Surrogate-model predictions for materials that may not exist (not simulated directly).

Task: estimate the ML-HSE06 hybrid DFT result for a N(O) center in FeIn3O6 in R-3, No. 148 (remark: further charges may be stable).
Answer: E(0/+) - E_VBM 1.01 eV

Task: estimate the ML-r2SCAN meta-GGA result for Al6Mn7Mo4Ti8 in P4/nmm, No. 129.
Answer: plasma energy 2.02 eV